Estimated by a model fitted to DFT

Calculations on Pt(001) bonded to LiTaO3(11−20) (lithium niobate type) with ML-r²SCAN+rVV10 (remark: this method failed a lab check: a work of adhesion's change between two substrates) yield a work of separation of 1.2 J/m².
Calculations on a KLaTe2(10-14) [R-3m]/RuGa2(111) [Fddd] junction with ML-r²SCAN+rVV10 yield a work of separation of 0.7 J/m².